Estimates for ideal, clean interfaces

Calculations on TaAs(103) (I4₁md) grown on Ir(110) (Fm3̄m) with estimated r2SCAN+rVV10 yield a work of separation of 3.89 J/m².
With estimated r2SCAN+rVV10, we obtain for LiPd(101̄0) (P6̄m2) grown on AlInP₂(001) (P4̄m2) [zincblende (100)] (remark: this method failed a lab check: work of separation) a work of separation of 2.19 J/m².
With estimated r2SCAN+rVV10, we obtain for HfRu(110) (Pm3̄m) grown on TaRu(110) (P4/mmm) a work of separation of 5.01 J/m².
With estimated r2SCAN+rVV10, we obtain for Ce(111) on Ga2O3(100) (β-gallia structure) (remark: this method failed a lab check: a work of adhesion's change between two substrates) a work of separation of 1.53 J/m².
Calculations on Ag(110) (Fm3̄m) grown on CaO(100) (Fm3̄m) with estimated r2SCAN+rVV10 (remark: this method failed a lab check: work of separation) yield a work of separation of 0.72 J/m².
With estimated r2SCAN+rVV10, we obtain for CoSi(100) (P2₁3) grown on Mo₃Si(100) (Pm3̄n) a work of separation of 3.79 J/m².
Calculations on Fd-3m NdMg2(111) on Fm-3m K2Se(111) with estimated r2SCAN+rVV10 (remark: this method failed a lab check: work of separation) yield a work of separation of 0.49 J/m².
With estimated r2SCAN+rVV10, we obtain for P-4m2 Si3Ge(210) [diamond structure (310)] on Fm-3m LiF(100) a work of separation of 0.39 J/m².
With estimated r2SCAN+rVV10, we obtain for ThN(111) (Fm3̄m) grown on Pd₇Se₄(110) (P2₁2₁2) a work of separation of 3.62 J/m².
With estimated r2SCAN+rVV10, we obtain for CoAl₂O₄(100) (Fd3̄m) grown on BaCu₂O₂(001) (I4₁/amd) a work of separation of 2.39 J/m².
Calculations on Ag(110) (Fm3̄m) grown on InP(111)A (F4̄3m) with estimated r2SCAN+rVV10 (remark: this method failed a lab check: work of separation) yield a work of separation of 1.52 J/m².
Calculations on La(0001) (P6₃/mmc) grown on Ca₃SiO(100) (Pnma) with estimated r2SCAN+rVV10 (remark: this method failed a lab check: work of separation) yield a work of separation of 1.13 J/m².
With estimated r2SCAN+rVV10, we obtain for Na₂O(111) (Fm3̄m) grown on SrTe(100) (Fm3̄m) a work of separation of 0.33 J/m².
With estimated r2SCAN+rVV10, we obtain for P63/mmc AuSn(10-10) on Fm-3m Pt(110) a work of separation of 3.25 J/m².
Calculations on ScPd₃(110) (Pm3̄m) grown on Pd(110) (Fm3̄m) with estimated r2SCAN+rVV10 yield a work of separation of 4.77 J/m².
Calculations on LaPt₂(111) (Fd3̄m) grown on KO(111) (Cmce) with estimated r2SCAN+rVV10 (remark: this method failed a lab check: work of separation) yield a work of separation of 0.97 J/m².